Surrogate-model predictions for known or invented materials:

ML-r2SCAN meta-GGA gives LaAgAu in Pmma a room-temperature resistivity of 37 μΩ cm.
ML-r2SCAN meta-GGA gives the (21-34) surface of TiNbO3 in R-3 a specific surface energy of 1.3 J m-2.
ML-r2SCAN+rVV10 with HSE06 band edges gives the hexagonal Ta2GaC(0001)/tetragonal CuGaTe2(110) interface (remark: this method failed a lab check) a φ_Bn of 0.4 eV.
ML-r2SCAN meta-GGA gives Sc4Ga3Cu12Pd2 in P-3m1 an estimated band gap of 0.0 eV.
ML-r2SCAN meta-GGA predicts that MnFeNi4GeRu in P4/mmm, #123 has a shear modulus of elasticity of 86 GPa.
ML-r2SCAN+rVV10 predicts that F-43m SiC(110) on Pn-3m Cu2O(110), fit 2 (remark: this method failed a lab check) has a separation work of 2.5 J m-2.
ML-r2SCAN meta-GGA predicts that AgNi2Hf2Sb2P2 in Cm, #8 has an estimated band gap of 0.0 eV.
ML-r2SCAN meta-GGA gives a (01-12)-oriented surface of CaAg2Ti2O6 in R-3, #148 (from the bulk band edges) an ionization potential of 5.6 eV.